Surrogate-model predictions

An extra, interstitial K atom beside substitutional Fe on the In sublattice in bixbyite In2O3 (Ia-3) was studied in ML-estimated HSE06, where its binding energy (positive if they attract) (Fe_In(0) + K_i(+1) → Fe_In–K_i(+1)) equals 0.19 eV.